1. rhombohedral Li3Ag(PO3)4 in R32: ML-r2SCAN shifted to the HSE06 gap refractive index perpendicular to the c axis at 589 nm 1.59
2. rhombohedral K2ScLiI6 in R3: ML-r2SCAN+rVV10 shifted to the HSE06 gap refractive index perpendicular to the c axis at 589 nm 2.05
3. rhombohedral CaSnIn2Cl6 in R-3: ML-r2SCAN+rVV10 shifted to the HSE06 gap refractive index perpendicular to the c axis at 589 nm 2.13
4. tetragonal GeOS in P-4: ML-r2SCAN shifted to the HSE06 gap refractive index perpendicular to the c axis at 589 nm 2.05
5. rhombohedral Sr2PbBr2 in R-3m: ML-r2SCAN+rVV10 shifted to the HSE06 gap refractive index perpendicular to the c axis at 589 nm 2.56
6. tetragonal Ba2CoSbO6 in I4/mmm: ML-r2SCAN+U shifted to the HSE06 gap refractive index perpendicular to the c axis at 589 nm 2.31
7. trigonal YFeCoO6 in P-31c: ML-r2SCAN+U shifted to the HSE06 gap refractive index perpendicular to the c axis at 589 nm 3.40
8. KCaIBr2 in P4/mbm: ML-r2SCAN shifted to the HSE06 gap with spin–orbit coupling refractive index perpendicular to the c axis at 589 nm 1.79
9. tetragonal RbKMgF4 in I4mm: ML-r2SCAN+rVV10 shifted to the HSE06 gap refractive index perpendicular to the c axis at 589 nm 1.42
10. RbYCr2O8 in P-3m1: ML-r2SCAN shifted to the HSE06 gap refractive index perpendicular to the c axis at 589 nm 1.94
11. rhombohedral InGeAs in R-3m: ML-r2SCAN+rVV10 shifted to the HSE06 gap refractive index perpendicular to the c axis at 589 nm 4.44
12. rhombohedral ordered TlSr0.5Ca0.5Cl3 in R-3: ML-r2SCAN+rVV10 shifted to the HSE06 gap refractive index perpendicular to the c axis at 589 nm 1.85
13. tetragonal La2Mg12O15 in P-4m2: ML-r2SCAN+U shifted to the HSE06 gap refractive index perpendicular to the c axis at 589 nm 1.84
14. tetragonal Fr2TcBr5Cl in I4mm: ML-r2SCAN+rVV10 shifted to the HSE06 gap refractive index perpendicular to the c axis at 589 nm 2.13
15. trigonal AgLiMnF6 in P-31c: ML-r2SCAN shifted to the HSE06 gap refractive index perpendicular to the c axis at 589 nm 2.02
16. Mg3Ni(OH)6F2 in R-3m: ML-r2SCAN+U shifted to the HSE06 gap refractive index perpendicular to the c axis at 589 nm 1.57
17. rhombohedral RbNa2BiCl6 in R3: ML-r2SCAN+rVV10 shifted to the HSE06 gap refractive index perpendicular to the c axis at 589 nm 1.82
18. trigonal SrZnNiF6 in P-31c: ML-r2SCAN+U shifted to the HSE06 gap refractive index perpendicular to the c axis at 589 nm 1.47
19. rhombohedral Na2GaMnCl6 in R3: ML-r2SCAN+U+rVV10 shifted to the HSE06 gap refractive index perpendicular to the c axis at 589 nm 1.86
20. Mg3As2 in P-3m1: ML-r2SCAN+rVV10 shifted to the HSE06 gap refractive index perpendicular to the c axis at 589 nm 3.46
21. tetragonal ordered TlMg0.5Cd0.5Cl3 in P4mm: ML-r2SCAN+rVV10 shifted to the HSE06 gap refractive index perpendicular to the c axis at 589 nm 1.96
22. tetragonal CsAcW2O7 in P4/mmm: ML-r2SCAN+U shifted to the HSE06 gap refractive index perpendicular to the c axis at 589 nm 2.27
23. tetragonal Mg8As5H in I-4: ML-r2SCAN+rVV10 shifted to the HSE06 gap refractive index perpendicular to the c axis at 589 nm 3.32
24. tetragonal CaSO4 in I41/a: ML-r2SCAN shifted to the HSE06 gap refractive index perpendicular to the c axis at 589 nm 1.69
25. tetragonal Cs2SrSnS4 in I-4: ML-r2SCAN+rVV10 shifted to the HSE06 gap refractive index perpendicular to the c axis at 589 nm 2.06
26. trigonal Ca2(OH)2ICl in P3m1: ML-r2SCAN shifted to the HSE06 gap refractive index perpendicular to the c axis at 589 nm 1.80
27. hexagonal Fr3K3Se4S2 in P-62m: ML-r2SCAN+rVV10 shifted to the HSE06 gap refractive index perpendicular to the c axis at 589 nm 1.86
28. CsTbTe2 in R-3m: ML-r2SCAN+rVV10 shifted to the HSE06 gap refractive index perpendicular to the c axis at 589 nm 2.81
29. hexagonal Li8O(O2)3 in P63mc: ML-r2SCAN+U shifted to the HSE06 gap refractive index perpendicular to the c axis at 589 nm 1.62
30. rhombohedral Ba2AsF in R3m: ML-r2SCAN shifted to the HSE06 gap refractive index perpendicular to the c axis at 589 nm 3.04
31. Ba3Al2GeO8 in P-3m1: ML-r2SCAN shifted to the HSE06 gap refractive index perpendicular to the c axis at 589 nm 1.85
32. trigonal SrGaSiH in P3m1: ML-r2SCAN shifted to the HSE06 gap refractive index perpendicular to the c axis at 589 nm 4.82